Estimates, from a fitted model

For each compound: ML-estimated formation enthalpy [eV/atom]; ML-estimated atomic volume [Å³ per atom]; ML-estimated thermal conductivity [W/(m K)]; ML-estimated Debye temperature [K]; ML-estimated bulk modulus K [GPa]
Ti2Ge3 -0.56, 16.04, 13.6, 450, 128
Ba3Ho6P6Ir2O30 -3.1, 13.32, 2.21, 380, 104
Ce5Si3 -0.72, 26.7, 1.50, 220, 51
R-3 Be2CO4 -2.4, 9.50, 9.2, 710, 95
YTeI -1.6, 37.7, 1.85, 160, 20.4
PtP3 -0.57, 16.63, 23.0, 440, 169
P63mc Zn0.95Sm0.05O -1.9, 12.30, 13.5, 420, 138
SbBr3O -0.78, 29.0, 0.81, 140, 12.0
CrN0.388As0.582 -0.41, 12.50, 4.16, 410, 144
Al2MoO6 -2.7, 9.87, 9.3, 790, 206
PrSnF7 -3.4, 15.61, 2.18, 290, 42.5
Ni2AsH2BrO5 -1.2, 12.16, 2.79, 350, 54
Ba6CrCu3Br21 -1.7, 31.0, 0.61, 150, 23.0
CsIF2 -2.0, 26.2, 0.69, 140, 15.2
Ti2Co3Ge -0.54, 12.92, 13.8, 450, 189
tin tetrachloride -1.1, 31.7, 1.25, 130, 8.1
Fm-3m Mn23O6 -0.64, 12.20, 8.7, 420, 125
Cs8SnSe6 -1.3, 42.2, 0.458, 110, 14.4
Mn3S0.1O1.85 -1.4, 11.90, 5.4, 450, 113
CsEuO2 -2.7, 19.74, 2.56, 250, 70
InCu -0.07, 17.74, 78, 250, 81
MgS2O5 -1.8, 13.83, 3.53, 380, 29.6
Ga3Pd2 -0.62, 15.97, 52, 300, 124
LuO2 -3.3, 12.09, 6.8, 400, 185
GaClSe -1.1, 26.3, 1.96, 190, 22.6
Sr2HoBr7 -2.3, 32.9, 0.59, 160, 22.7
HfTi3Si4 -0.8, 15.35, 18.2, 570, 148
Nd5Se3 -1.6, 27.5, 5.4, 210, 63
EuMoFe11 0.03, 13.55, 10.8, 380, 133
BaAl9Mn2 -0.23, 18.32, 6.6, 420, 73
Cu2AgS2 -0.22, 16.96, 3.70, 230, 73
Nb2Cu4O9 -1.8, 11.94, 2.71, 380, 91